Estimates for ideal, clean interfaces

At the surrogate r²SCAN+rVV10 level, the TiAl (101)/SrVO3 (110) interface (remark: this method has passed no lab check, and failed one on pairs that react) shows a work of separation of 2.3 J/m².
According to surrogate r²SCAN+rVV10, rhombohedral InSe (0001)/antifluorite Be2C (111) has a work of separation of 0.3 J/m².
At the surrogate r²SCAN+rVV10 level, cubic Fe3O4 (100)/pyrite-type PtAs2 (100) (remark: this method failed a lab check: work of separation) shows a work of separation of 1.8 J/m².
At the surrogate r²SCAN+rVV10 level, hexagonal NiSb (10-10)/L12 VRh3 (110) shows a work of separation of 4.3 J/m².
At the surrogate r²SCAN+rVV10 level, β-BeO2H2 (001)/rhombohedral RbLuO2 (10-14) shows a work of separation of 0.6 J/m².
At the surrogate r²SCAN+rVV10 level, orthorhombic Ti6Ge5 (011)/CrB-type NiB (110) shows a work of separation of 3.9 J/m².
According to surrogate r²SCAN+rVV10, cubic ThN (100)/orthorhombic MgTi2O5 (110) (remark: this method failed a lab check: work of separation) has a work of separation of 2.3 J/m².
According to surrogate r²SCAN+rVV10, AlB2-type ThNi2 (10-11)/cubic Mo3Ge (110) has a work of separation of 3.9 J/m².
According to surrogate r²SCAN+rVV10, orthorhombic CaTiO3 (100)/TiO2 (101) (I4_1/amd) has a work of separation of 1.4 J/m².
According to surrogate r²SCAN+rVV10, P-6m2 WN(0001) on Fm-3m CaSe(100) (remark: this method failed a lab check: work of separation) has a work of separation of 1.3 J/m².
At the surrogate r²SCAN+rVV10 level, rhombohedral SrSn2As2 (0001)/monoclinic Ni3Sn4 (001) shows a work of separation of 1 J/m².
According to surrogate r²SCAN+rVV10, rhombohedral B13C2 (0001)/CsCl-type HoHg (100) has a work of separation of 3.8 J/m².
At the surrogate r²SCAN+rVV10 level, tetragonal ZrH2 (112)/trigonal SiO2 (10-11) (remark: this method failed a lab check: work of separation) shows a work of separation of 2.6 J/m².
According to surrogate r²SCAN+rVV10, R-3m PdCoO2(01-15) on I41/amd Sn(100) has a work of separation of 2.6 J/m².
At the surrogate r²SCAN+rVV10 level, rhombohedral B13C2 (0001)/rhombohedral Y2C (0001) shows a work of separation of 3.7 J/m².
At the surrogate r²SCAN+rVV10 level, cubic TlBr (100)/cubic Si (110) shows a work of separation of 0.8 J/m².
At the surrogate r²SCAN+rVV10 level, tetragonal Ti5Te4 (100)/cubic ZnS (111)B (remark: this method failed a lab check: work of separation) shows a work of separation of 0.3 J/m².
At the surrogate r²SCAN+rVV10 level, Pnma Ir2Si(010) on Fd-3m ZrMo2(100) shows a work of separation of 4.7 J/m².
According to surrogate r²SCAN+rVV10, bcc Nb (110)/half-Heusler LiAlSi (100) (remark: this method failed a lab check: work of separation) has a work of separation of 3.1 J/m².
According to surrogate r²SCAN+rVV10, cubic ZrIr3 (111)/TiO2 (101) (P4_2/mnm) (remark: this method failed a lab check: work of separation) has a work of separation of 2.1 J/m².
According to surrogate r²SCAN+rVV10, cubic CoSi2 (110)/fcc Rh (110) has a work of separation of 4.8 J/m².
At the surrogate r²SCAN+rVV10 level, NaCl-type ThGe (100)/bcc Li (110) shows a work of separation of 1.4 J/m².
At the surrogate r²SCAN+rVV10 level, tetragonal CoPt (001)/hexagonal AuSn (0001) shows a work of separation of 3.4 J/m².
According to surrogate r²SCAN+rVV10, hexagonal TaSi2 (0001)/tetragonal TiAl (101) has a work of separation of 4.5 J/m².
According to surrogate r²SCAN+rVV10, cubic TmMg (100)/tetragonal BaO2 (110) (remark: this method failed a lab check: work of separation) has a work of separation of 4.4 J/m².
At the surrogate r²SCAN+rVV10 level, Pm-3m ZrRh3(110) on Pmmn Cu3Ge(001) shows a work of separation of 3.5 J/m².
According to surrogate r²SCAN+rVV10, orthorhombic BaPdS2 (010)/wurtz-stannite AgCd2GaS4 (110) has a work of separation of 0.5 J/m².
At the surrogate r²SCAN+rVV10 level, tetragonal TiAlN2 (001) [rock salt (100)]/orthorhombic Zn2SnO4 (010) [spinel (110)] (remark: this method failed a lab check: work of separation) shows a work of separation of 3.8 J/m².
According to surrogate r²SCAN+rVV10, Sr(001) on Sc-ended ScB2(0001) (aluminium diboride structure) (remark: this method has passed no lab check, and failed one on pairs that react) has a work of separation of 1.3 J/m².
At the surrogate r²SCAN+rVV10 level, cubic LaSn3 (100)/TiSi2 (111) (Fddd) shows a work of separation of 1.8 J/m².
At the surrogate r²SCAN+rVV10 level, Im-3m Mo(110) on P42/mnm MnF2(100) (remark: this method failed a lab check: work of separation) shows a work of separation of 1.6 J/m².
At the surrogate r²SCAN+rVV10 level, orthorhombic Ta5B6 (010)/tetragonal Mo2B (101) shows a work of separation of 5.8 J/m².